# A fitted model's guesses for known or invented materials (not calculations)

With an ML model of the study of adsorption in HSE06 (starting from r2SCAN's structures), we obtain for the (2 1 0) surface plane of orthorhombic Y4B6O15 (Ima2) a HSE06 ΔE_ads(H) of 0.97 eV.
Calculations on the (0 1 1) surface plane of monoclinic La4NiCu3 (Pm) with an ML model of the study of adsorption in HSE06+D4 (starting from r2SCAN's structures) yield a Cl adsorption energy (HSE06+D4) of -3.13 eV.
Calculations on the (1 1 0) surface plane of orthorhombic CoPt2S4 (Imma) with ML-RPBE yield a RPBE adsorption energy of H of -0.25 eV.
Calculations on the (2 1 2) surface plane of orthorhombic Zr2Ti3CrC17 (Pmmm) with an ML model of the study of adsorption in HSE06 (starting from r2SCAN's structures) yield an energy of adsorption of CO from the Heyd–Scuseria–Ernzerhof (HSE06) functional of -1.05 eV.